Estimated by a model fitted to DFT

Compound  Functional  Remark  Work of separation [J/m²]
Fm-3m Co2FeSi(110) on Fm-3m NiSi2(110)  estimated r2SCAN+rVV10  -  3.6
rutile iridium oxide (110) on tetragonal pentavanadium trisilicide (100)  estimated r2SCAN+rVV10  -  5.7
orthorhombic Ir3Si4(100) on ilmenite-type calcium stannate (01-12)  estimated r2SCAN+rVV10  this method failed a lab check: work of separation  2.4
Fd-3m YPt2(111) on P4/mmm FePt(100)  estimated r2SCAN+rVV10  -  3.6
AlB2-type ytterbium disilicide (11-20) on rhombohedral thallium bismuth sulfide (0001)  estimated r2SCAN+rVV10  this method failed a lab check: work of separation  0.6
fcc thorium(100) on L12 ThRh3(100)  estimated r2SCAN+rVV10  -  4.9
bcc chromium(100) on tetragonal niobium phosphide (001)  estimated r2SCAN+rVV10  -  3.6
Pm-3n Nb3Sn(111) on Pnma PbCl2(001)  estimated r2SCAN+rVV10  this method failed a lab check: work of separation  1.4
tetragonal iron platinum (101) on cubic RbHgF3(110)  estimated r2SCAN+rVV10  this method failed a lab check: work of separation  1.4
hexagonal titanium(10-10) on wurtz-stannite copper zinc silicon sulfide (110)  estimated r2SCAN+rVV10  this method failed a lab check: work of separation  2.5
Imma BaAg2(011) on Im-3m Mo(100)  estimated r2SCAN+rVV10  -  2.1
CaCu5-type YCo5(10-10) on monoclinic Hf2Te(001)  estimated r2SCAN+rVV10  -  2.6
trigonal bismuth phosphate (10-10) on rhombohedral Sb2Te2Se(0001)  estimated r2SCAN+rVV10  -  0.2
P63/m Nb3Te4(10-10) on I-42m Cu2ZnGeS4(110)  estimated r2SCAN+rVV10  this method failed a lab check: work of separation  0.9
trigonal titanium ditelluride (0001) on orthorhombic SrSn(111)  estimated r2SCAN+rVV10  -  0.7
cubic YMg(111) on α-GaGeTe(0001)  estimated r2SCAN+rVV10  this method failed a lab check: work of separation  1.5
fcc aluminum(111) on cubic ZrIr3(100)  estimated r2SCAN+rVV10  -  6
fcc aluminum(111) on cubic potassium nickel trifluoride (100)  estimated r2SCAN+rVV10  this method failed a lab check: work of separation  0.6
P6/mmm YCu5(11-21) on I4/mmm WSi2(101)  estimated r2SCAN+rVV10  -  3.2
orthorhombic ScAlN2(110) [wurtzite (10-10)] on half-Heusler NdPdBi(110)  estimated r2SCAN+rVV10  -  1.9
tetragonal XeIF7(001) on tetragonal SmSF(001)  estimated r2SCAN+rVV10  -  0.3
β-Mo2N(100) on Pu2C3-type yttrium sesquicarbide (100)  estimated r2SCAN+rVV10  -  2.4
trigonal discandium carbide (0001) on cubic zinc selenide (110)  estimated r2SCAN+rVV10  this method failed a lab check: work of separation  2.1
Au(001) on Na2O(110) (antifluorite structure)  estimated r2SCAN+rVV10  this method failed a lab check: a work of adhesion's change between two substrates  1.1